compound; symmetry; case; functional; remark; result
rhombohedral LiPb(011̄2) with an orthorhombic K₂S₃(110) overlayer; -; -; ML-r²SCAN+rVV10; this method failed a lab check; work of separation 0.55 J/m²
calcium gallate; Pna2₁; lithium replacing calcium (Li_{Ca}), in the growth regime where the defect forms most readily; ML-r²SCAN with HSE06 band edges; further charges may be stable; formation energy with Fermi level in mid gap 1.43 eV
Gd1 K1 Te2 (011̄2) surface; R3̄m; -; ML-DFT-r2SCAN; -; ionization potential 4.78 eV
stack of two V₂Te₃ monolayers; -; -; ML-r²SCAN+rVV10; this method failed a lab check; work of separation 0.343 J/m²
As2 Mn1 O7 Pd1; C2; -; ML-r²SCAN+U; -; electron effective mass 1.41 m_e
a-(Al₂O₃)₀.₃₆₇(HfO₂)₀.₅₆₁(P₂O₅)₀.₀₇₂; -; -; ML-r²SCAN with HSE06's shift; "a learned potential made the glass; this method failed a lab check"; predicted Tauc gap 5.90 eV
Li4 Pd2 Y1 (1 0 1) surface; P4₂/mnm; -; ML-DFT-r2SCAN; -; work function 2.96 eV
Mg1 Mn1 Te2 (101̄1) surface; R3̄m; -; ML-r²SCAN+rVV10; -; ionization potential 4.92 eV